Fe3Cr4 (R3m)
functional: ML-DFT (r2SCAN)
spin polarization P at the Fermi energy: -6 %

tetragonal TiCoBe5 (P4/mmm)
functional: ML-DFT (r2SCAN)
solar absorptivity of the opaque material: 43.6 %

monoclinic AcPd2Bi2 (P21/m)
functional: ML-r²SCAN+rVV10
SOC-corrected cohesive energy: 4.06 eV per atom

tetragonal Y6Sc2In (P42/mnm)
functional: ML-DFT (r2SCAN)
lowest plasma frequency ωp: 1.12 eV

C12H14Br2N2Zn (C2/c)
functional: ML-r²SCAN+rVV10 and r²SCAN
centre of the most intense infrared absorption band: 1661 1/cm

Ti6Ga6Sn5Ru17 (P4/mmm)
functional: ML-DFT (r2SCAN)
650 nm reflectance: 52.8 %

orthorhombic LuPtGe (Pnma)
functional: ML-DFT (r2SCAN)
633 nm reflectance: 45.5 %

orthorhombic Y3AlS6 (Cmc21)
functional: ML-r²SCAN + spin-orbit coupling
r²SCAN energy gap with spin-orbit interaction: 2.66 eV

In(101) on GeO2(0001) (quartz structure)
functional: ML-r²SCAN+rVV10
remark: this method failed a lab check
W_adh (upper limit 2 × metal surface energy): 0.315 J/m2

rhombohedral Sr6CsRu2O12 (R3)
functional: ML-DFT (r2SCAN)
F_vib(200 K): 35.0 meV atom⁻¹

tetragonal SrInAlO4 (P4/nbm)
functional: ML-r²SCAN and r²SCAN+rVV10
vibrational part of the static dielectric constant: 9.1

hexagonal TaHfSi (P-62m)
functional: ML-DFT (r2SCAN)
estimated fundamental gap including spin–orbit effects: 0.00 eV